formula, symmetry, functional, result
Be2Cd2SiTe6, No. 11, ML-r2SCAN+rVV10, Poisson ratio 0.280
B2AsP, P32, ML-DFT (r2SCAN), elastic constant (C12) 52 GPa
Ca2Ni2Mn, Immm, ML-DFT (r2SCAN), elastic constant (C33) 87 GPa
FeNi5As, No. 123, ML-DFT (r2SCAN), resistivity times mean free path 30.8 ×10⁻¹⁶ Ω m²